| compound | space group | system | functional | remark | result |
|---|---|---|---|---|---|
| Zr6Ni2Ag | I4/mmm | (101) surface | ML-DFT-r2SCAN | - | specific surface energy 1.84 J/m2 |
| HfS4·8H2O | No. 15 | - | ML-r2SCAN+rVV10 | - | average electron effective mass 4.3 mₑ |
| MgAu3Al2 | No. 123 | - | ML-DFT-r2SCAN | - | predicted bandgap 0.00 eV |
| β-Al0.75In0.5Ga0.75O3/β-AlIn0.25Ga0.75O3 on β-Ga2O3(−201) | - | - | an ML model of a dielectric-dependent hybrid+SOC | this method failed a lab check | Ec(second layer) - Ec(first layer) 0.43 eV |
| Mg2Tm3CrS8 | No. 166 | - | ML-DFT-HSE06 | - | optical dielectric constant 5.20 |
| RhSb on ZnO(0001) | - | - | ML-DFT-r2SCAN | - | interfacial energy 1.36 J/m2 |
| Sr3Ga2Al4 | No. 10 | - | ML-DFT-r2SCAN | without LO-TO splitting | highest optical phonon frequency at Γ 332 1/cm |
| Y3Rh4In7 | No. 12 | - | ML-DFT-r2SCAN | - | ΔHf -0.64 eV atom⁻¹ |
| Ge0.61Si0.19S0.2 glass | - | - | ML-r2SCAN with HSE06's shift | a learned potential made the glass; this method failed a lab check | predicted optical band gap (Tauc) 0.75 eV |
| PbSnO3–NaSbO3 heterointerface (substrate: KTaO3(001)) | - | - | an ML model of a dielectric-dependent hybrid+SOC | this method failed a lab check | Ev(first layer) - Ev(second layer) 1.11 eV |
| Al4SiAgMo10 | No. 140 | - | ML-DFT-r2SCAN | without LO-TO splitting | highest optical phonon frequency at Γ 421 1/cm |
| W3TiMn8 | No. 156 | - | ML-DFT-r2SCAN | - | shear modulus 113 GPa |
| YAgTh2Te6 | No. 12 | Ga-on-Te substitution (GaTe) | ML-r2SCAN with HSE06 band edges | further charges may be stable | charge-state transition level (-/0) referenced to the VBM 0.83 eV |
| film of Y2SiO5(11-1) on trigonal GeO2(01-11), coincidence cell 2 | - | - | ML-r2SCAN+rVV10 with HSE06 band edges | - | Ev(film) - Ev(substrate) 1.17 eV |
| CaP2O6 | P21/c | (010) surface, from the bulk band edges | ML-r2SCAN+U | - | E_vac − E_VBM 9.68 eV |
| Ca2FeGaO5 | Cmc21 | - | ML-r2SCAN+U | without LO-TO splitting | highest optical phonon frequency at Γ 700 1/cm |
| LiMgSn2S2Se | No. 186 | - | ML-DFT-HSE06 | - | predicted bandgap 0.00 eV |
| K3PaU2As6 | No. 12 | antisite As on the Pa sublattice (AsPa), Δμ at the growth limit of lowest defect ΔHf | ML-r2SCAN with HSE06 band edges | further charges may be stable | ΔHf (EF = E_VBM + Eg/2) 1.64 eV |
| Mo(110) in contact with sinoite-structured Si2N2O(110) | - | - | ML-r2SCAN+rVV10 with HSE06 band edges | - | φBn 3.81 eV |
| NiP3/InAlP2(001) | - | - | ML-r2SCAN with HSE06 band edges | this method failed a lab check | φBn 1.10 eV |
| ErZn4Cr3Si7 | Cm | - | ML-DFT-r2SCAN | - | Drude plasma frequency 1.81 eV |
| Zr2MnP2 | No. 12 | neutral Mn vacancy (VMn), Mn-rich | ML-DFT-r2SCAN | - | formation enthalpy 0.91 eV |
| film of Li2Te(111) on Cs2TeCl6(110) | - | - | ML-r2SCAN+rVV10 with HSE06 band edges | - | Ev(film) - Ev(substrate) 2.36 eV |
| Al0.4375Ga0.5625As0.5625P0.4375–In0.125Al0.875As0.625P0.375 heterointerface (substrate: Al0.5Ga0.5As(001)) | - | - | ML-HSE06+SOC | this method failed a lab check | Ec(second layer) - Ec(first layer) -0.13 eV |
| Cu(111)/AlInN2(110) [wurtzite (10-10)] interface | - | - | ML-r2SCAN+rVV10 with HSE06 band edges | this method failed a lab check | φBn 0.67 eV |
| Ca2Co5Si4 | No. 69 | (131) surface | ML-DFT-r2SCAN | - | specific surface energy 1.60 J/m2 |
| Hf4AgSi4 | No. 12 | - | ML-DFT-r2SCAN | - | Drude plasma frequency 3.16 eV |
| monolayer MoSSe (S side down) on NbS2 | - | - | ML-r2SCAN+rVV10 with HSE06 band edges | this method failed a lab check | φBn 1.55 eV |
| Nb0.66La0.34O2.16 glass | - | - | ML-r2SCAN+rVV10 | a learned potential made the glass | E-modulus 73 GPa |
| alpha-chromium | - | dilute In solute | ML-DFT-r2SCAN | - | solution energy referenced to the solute's elemental chemical potential 1.23 eV |
| OsO2/c-BN(110) | - | - | ML-DFT-r2SCAN | - | interfacial energy -0.37 J/m2 |
| Mn2NbIn3Fe2Co8 | Pmmm | - | ML-DFT-r2SCAN | - | K0 169 GPa |